Compound, Space group, Functional, E(lowest non-FM order) − E(FM) [meV per magnetic atom]
Ba3Cu2O6, "I4/mmm, no. 139", ML-r2SCAN, -24